Surrogate-model predictions

Calculations on tetragonal Hf3Si2(110) on an α-MoGe2(101) substrate with ML-predicted r2SCAN+rVV10 yield an interface separation energy of 3.99 J m⁻².